Surrogate-model predictions for real and hypothetical materials (not simulated directly).

Calculations on P21/m ZrSe3(001) on I-42m Cu2ZnGeS4(001) with ML-r2SCAN+rVV10 (remark: this method failed a lab check) yield a work of separation of 0.45 J/m^2.
With ML-r2SCAN+rVV10, we obtain for Pm-3m TmAu(100) on Pnnm RuAs2(010), fit 2 (remark: this method failed a lab check) a work of separation of 3.00 J/m^2.
With ML-r2SCAN+rVV10, we obtain for a tantalum nitride (10-11) (P-6m2)/palladium silicide (11-21) junction (remark: this method failed a lab check) a work of separation of 3.90 J/m^2.
With ML-r2SCAN+rVV10, we obtain for an YGe(111)/niobium diantimonide (10-1) junction (remark: this method failed a lab check) a work of separation of 1.32 J/m^2.